Rough figures, taken from calculations and perturbed at random.

The predicted hole barrier for ML gallium(II) sulfide on a hafnium nitride (100) electrode (remark: the sheet didn't stay whole; this method failed a lab check: a barrier's change between two contacts, against spectra), using approximate r2SCAN+rVV10 with HSE06 band edges, is about 2.44 eV.
Our approximate r2SCAN with HSE06 band edges estimate of the hole barrier for the interface between divanadium carbide and zinc oxide (0001̄) (remark: this method failed its lab check) is about 2.9 eV.
The entry for a NdZn(110) (Pm3̄m)/copper aluminum ditelluride (110) (I4̄2d) stack (remark: this method failed a lab check: a barrier's change between two metals on one substrate; 4f levels left out) records the approximate r2SCAN+rVV10 with HSE06 band edges hole barrier as about 1.23 eV.
Going by approximate r2SCAN with HSE06 band edges, the hole barrier for the interface between copper(II) sulfide and gallium nitride (0001) (remark: this method failed its lab check) should be 2.3 eV.
According to approximate r2SCAN with HSE06 band edges, the hole barrier for the interface between scandium dodecaboride and α-Ga₂O₃(0001) (remark: this method failed its lab check) equals about 4.3 eV.
If approximate r2SCAN+rVV10 with HSE06 band edges is used for Fm-3m HoS(100) on P3121 Se(10-10) (remark: this method failed a lab check: a barrier's change between two metals on one substrate; 4f levels left out), the resulting hole barrier is about 0.56 eV.
Going by approximate r2SCAN with HSE06 band edges, the hole barrier for TiSi2 on CdTe(110) (remark: this method failed a lab check: a barrier's change between two contacts on one III–V crystal; this method failed a lab check: a barrier's change between two nitrides or other such compounds on Si or Ge) should be 1.11 eV.
